Predictions of a model fitted to DFT

When SrIn2Ag2Te2Se3 in C2 is calculated with ML-GW (G0W0@r2SCAN), the predicted least direct gap with spin-orbit coupling is 1.45 eV.
When Rb2SbI3F2 in P-1 is calculated with ML-HSE06, the predicted least direct gap with spin-orbit coupling is 2.93 eV.
When CAsOF7 in P21/m is calculated with ML-r2SCAN, the predicted least direct gap with spin-orbit coupling is 6.08 eV.
When CuPtTeO6 in P312 is calculated with ML-HSE06, the predicted least direct gap with spin-orbit coupling is 2.17 eV.
When Ba2ZnO2F2 in Cmce is calculated with ML-r2SCAN, the predicted least direct gap with spin-orbit coupling is 3.25 eV.
When SrCa2Sc6O12 in P-3 is calculated with ML-r2SCAN, the predicted least direct gap with spin-orbit coupling is 4.03 eV.
When RaZnOTe in P63mc is calculated with ML-r2SCAN+rVV10, the predicted least direct gap with spin-orbit coupling is 1.98 eV.
We ran ML-HSE06 on K3LiMo2O8 in P-3m1 and found that its predicted least direct gap with spin-orbit coupling is 5.96 eV.
We ran ML-r2SCAN+rVV10 on TlHgClF2 in P4mm and found that its predicted least direct gap with spin-orbit coupling is 2.77 eV.
We ran ML-r2SCAN+rVV10 on SrHoSbTe in R3m (remark: 4f levels left out) and found that its predicted least direct gap with spin-orbit coupling is 1.10 eV.
When CsRbAl2Tl2Hg2Cl16 in R-3 is calculated with ML-r2SCAN+rVV10, the predicted least direct gap with spin-orbit coupling is 1.91 eV.
We ran ML-r2SCAN on RbScSnO4 in Pm and found that its predicted least direct gap with spin-orbit coupling is 3.64 eV.